# Properties predicted by machine learning for materials that may not exist

ML-r2SCAN meta-GGA predicts that Ca$_2$TiO$_4$ (space group Imma, no. 74) has a 12 component of the elastic stiffness tensor in Voigt notation of 65 GPa. ML-r2SCAN+U gives BaV(BO$_3$)$_2$ (space group R3, no. 146) an electron eff. mass (ab plane) of 3.7 m_e.